ML-r2SCAN+rVV10 predicts that P-4m2 HgCdTe2(100) [zincblende (110)] on Fm-3m CaS(100) (remark: this method failed a lab check) has a W_sep of 0.30 J m⁻². ML-r2SCAN+rVV10 predicts that La4HfNi6Mo2As11 (P4/mmm) has a modulus of elasticity in shear of 55 GPa. ML-r2SCAN predicts that Sc2MgTiC(110) (P4/mmm) has an E_surf of 1.69 J m⁻². ML-r2SCAN predicts that Mg2Pt9Ge (P4/mmm) has a ħω_p of 4.37 eV. ML-r2SCAN gives Pd2Al13 (R3) a formation energy from the elements of -0.20 eV/atom. ML-HSE06 + SOC gives the Ga0.4375Al0.5625Sb–Ga0.4375In0.5625Sb heterointerface, pseudomorphic on InAs(001) (remark: this method failed a lab check) a conduction band offset of In0.5625Ga0.4375Sb with respect to Al0.5625Ga0.4375Sb of -0.53 eV. ML-r2SCAN predicts that Ba3SrVO3F7 (P-62m) has a predicted band gap E_g of 3.01 eV. ML-r2SCAN gives BCrOSe2 (C2/m) a ħω_p of 1.54 eV. ML-r2SCAN+U gives a neutral O vacancy in Li4NpO5 (I4/m) (O-rich) a defect formation enthalpy ΔH_f of 4.04 eV. ML-r2SCAN+rVV10 predicts that In(101) on Ru-ended RuSi(111) (caesium chloride structure) (remark: this method failed a lab check) has a W_sep of 2.08 J m⁻². ML-r2SCAN predicts that Ba2MgRhO6 (P213) has a modulus of elasticity in shear of 60 GPa. ML-r2SCAN+rVV10 gives F-43m GaAs(111)B on I41/a HfGeO4(112), fit 2 (remark: this method failed a lab check) a W_sep of 1.44 J m⁻². ML-r2SCAN+rVV10 predicts that the cubic LaRh2 (111)/hexagonal MoTe2 (0001) interface (remark: this method failed a lab check) has a W_sep of 1.23 J m⁻². ML-r2SCAN with HSE06 band edges predicts that the ScPd2Ga/Ge (110) interface (remark: this method failed a lab check) has a barrier height Φ_Bn of 0.45 eV. ML-r2SCAN+rVV10 with HSE06 band edges predicts that a substitutional Co impurity at the Sr site (Co(Sr)) in RaSr2As2 (P-3m1) (at the chemical potential limit most favorable to the defect) (remark: further charges may be stable) has a defect formation energy at mid-gap of 2.24 eV. ML-r2SCAN predicts that GeSiAs2(010) (Cm) has an E_vac − E_VBM of 5.35 eV.